formula; symmetry; theory; RI at 589 nm (along c)
ScAlRh2O6; R3; ML-r²SCAN+U shifted to the HSE06 gap; 2.51
LaCuO; R-3m; ML-r²SCAN shifted to the HSE06 gap; 3.48
Sc9Al3GeO20; Cmc21; ML-r²SCAN shifted to the HSE06 gap; 1.92
Li3CaOsN3; R-3; ML-r²SCAN shifted to the HSE06 gap; 2.51